Estimates, from a fitted model

cubic ZrAlNb (Im-3m) shows an ML-estimated indentation hardness of around 9.9 GPa.